Estimates for ideal, clean interfaces

| Formula | Method | Remark | Work of separation per unit area [J/m^2] |
|---|---|---|---|
| MoP2(010) deposited on Dy(0001) | ML-estimated r2SCAN+rVV10 | - | 3.3 |
| Ru(0001) deposited on Nb3Al2C(110) | ML-estimated r2SCAN+rVV10 | - | 4.5 |
| Cmcm KCuO2(110) on R-3m RbErO2(10-14) | ML-estimated r2SCAN+rVV10 | - | 0.6 |
| TiAl3(101) deposited on Ag2F(10-10) | ML-estimated r2SCAN+rVV10 | - | 3 |
| RhSi(110) deposited on KAs(001) | ML-estimated r2SCAN+rVV10 | this method failed a lab check: work of separation | 0.8 |
| Nb2GaC(0001) deposited on V3S(110) | ML-estimated r2SCAN+rVV10 | - | 4 |
| ZrGe(110) deposited on TiW(110) [bcc (110)] | ML-estimated r2SCAN+rVV10 | - | 3.3 |
| BaAg2(011) deposited on Sc2O2S(0001) | ML-estimated r2SCAN+rVV10 | this method failed a lab check: work of separation | 0.7 |